Approximate values: calculated results with some random noise added.

Modelling the Ga–Ga complex (Ga_Mg–Ga_Mg) in magnesium monoxide (MgO) (Fm-3m, #225) with approximate HSE06, one finds that the pairing energy for neutral pair from neutral constituents (isolated defects minus complex) is about 0.8 eV.
The entry for the P impurity in Ti at T = 600 K records the approximate r2SCAN free energy of solute segregation to grain boundaries as -0.72 eV.
For a system consisting of the Sn–Se complex (Sn_Ga–Se_As) in cubic gallium monoarsenide, the approximate r2SCAN metastable transition level ε(+2/+1) measured from the VBM is 0.4 eV.
Using approximate r2SCAN, we find that the transition level ε(+1/0) measured from the VBM for a vacancy of La next to a vacancy of O in rhombohedral LaAlO3 (R-3c) is -0.52 eV.
Modelling substitutional C on the N site at the In0.25Ga0.75N/GaN(0001) interface (2.85×10¹⁴ atoms/cm²) with approximate HSE06, one finds that the energy of partitioning from GaN into In0.25Ga0.75N is about -0.2 eV.
